Estimated by a model fitted to DFT

Formula  Space group  System  Method  Migration barrier [eV]
aluminium arsenide  F-43m, No. 216  interstitial B (B_i) diffusion, zinc-blende, q=+3  ML-predicted DFT (r2SCAN)  1.05
stannic oxide  P4_2/mnm, No. 136  interstitial Co (Co_i) diffusion, rutile, q=0  ML-predicted DFT (r2SCAN)  0.26
yttrium(III) oxide  Ia-3, No. 206  migration of the Nb_Y–V_Y pair, bixbyite, q=-1  ML-DFT (r2SCAN)  3.34
zirconium oxide  P2_1/c, No. 14  interstitial Pd (Pd_i) diffusion, monoclinic, q=+3  surrogate hybrid DFT (HSE06)  3.24
germanium  Fd-3m, No. 227  interstitial Nb (Nb_i) diffusion, diamond-cubic, q=0  ML-estimated DFT (r2SCAN)  1.57
hafnium dioxide  P2_1/c, No. 14  interstitial Ru (Ru_i) diffusion, monoclinic, q=+4  estimated DFT (r2SCAN)  3.2
gallium(III) phosphide  F-43m, No. 216  interstitial Sb (Sb_i) diffusion, zinc-blende, q=+2  ML-DFT (r2SCAN)  1.25